Estimates, from a fitted model

# ML-estimated IP [eV]; ML-estimated Debye temperature [K]; ML-estimated ion-clamped dielectric constant; ML-estimated modulus of elasticity [GPa]; ML-estimated thermal conductivity k [W/(m K)]
Bi2Br9Tl3: 6.93 111 5.3 19 0.27
ZrS1.23Se0.77: 6.60 248 8.6 61 6.5
germanium monoxide: 5.73 380 6.1 74 6.4
orthorhombic Eu3SbO7 (No. 63): 5.68 400 4.28 190 2.4
CH5N2SnCl3: 6.83 200 3.11 15 1.1
tetragonal Ca4P2Se (No. 122): 3.78 355 7.0 77 2.0
PtPS3: 6.49 192 7.2 37 5.5
CLi6NSnF3: 4.71 421 3.62 76 2.9